ML estimates for known or invented materials:

With ML-r2SCAN with HSE06 band edges, we obtain for a TaNi$_2$Ga/CdSe(10$\bar{1}$0) Schottky contact (remark: this method failed a lab check) a hole barrier of 1.5 eV.
With ML-r2SCAN+rVV10, we obtain for triclinic C$_{10}$H$_{22}$O$_2$Ba (P$\bar{1}$, triclinic) a predicted least direct gap with spin-orbit coupling of 4.7 eV.
With ML-DFT (r2SCAN), we obtain for orthorhombic GaCo$_2$Ni$_{12}$Sb$_{12}$Pt$_3$ (Amm2, orthorhombic) an interband ε2 (1.25 eV) of 32.
With ML-HSE06 + spin-orbit coupling, we obtain for In0.25Ga0.75As0.25Sb0.75/In0.3125Al0.375Ga0.3125As0.3125Sb0.6875 on In0.5Ga0.5As(001) a predicted second layer's gap of 0.9 eV.
With ML-rev-vdW-DF2, we obtain for Tm2O3 (R-3c) (remark: 4f moments left out) a magnetic moment of 0.00 μB per atom.
With ML-DFT (r2SCAN), we obtain for Zr4B2PS (P-6m2) a lowest plasmon of 19 eV.
Calculations on U2Fe5B4Rh22 (I4/mmm) with ML-DFT (r2SCAN) yield a states at Fermi level with spin-orbit coupling of 0.7 per eV per atom.
With ML-r2SCAN+rVV10, we obtain for Ni2IrSb6 (P-31m) an interband ε2 (0.75 eV) of 19.
With ML-r2SCAN+U, we obtain for trigonal Fe$_5$Mg$_7$O$_{12}$ (P3m1, trigonal) a mean sound speed of 5.0 km/s.
With ML-r2SCAN+U+rVV10, we obtain for orthorhombic VHfO$_2$Br$_2$ (Pmm2, orthorhombic) an electron density of states mass of 4 m_e.
With ML-DFT (r2SCAN), we obtain for the monoclinic Ru$_2$NbLa (011) surface (Pm, monoclinic) a tensile surface stress averaged over directions of 2.0 N/m.
Calculations on orthorhombic Rh$_{26}$Ir$_2$Co$_3$In$_3$Ca$_6$ (Cmmm, orthorhombic) with ML-DFT (r2SCAN) yield a Debye temperature of 338 K.
With ML-r2SCAN+rVV10 with HSE06 band edges, we obtain for Nb$_2$B$_3$(010) deposited on TmOI(001) (remark: this method failed a lab check; 4f levels left out) a hole barrier of 3.5 eV.
Calculations on tetragonal ordered CaGa$_{3.5}$Al$_{0.5}$ (P$\bar{4}$m2, tetragonal) with ML-DFT (r2SCAN) (remark: probably metallic, and in good metals electrons carry most of the heat) yield a minimum lattice thermal conductivity of 0.69 W/(m K).
Calculations on monoclinic Sn$_3$Ir$_2$Y$_2$ (C2/m, monoclinic) with ML-DFT (r2SCAN) yield an elastic constant (C33) of 176 GPa.
With ML-hybrid DFT (HSE06), we obtain for monoclinic ordered Mg$_{0.5}$Zn$_{0.5}$Te$_2$ (P2$_1$/c, monoclinic) a predicted least direct gap of 1.5 eV.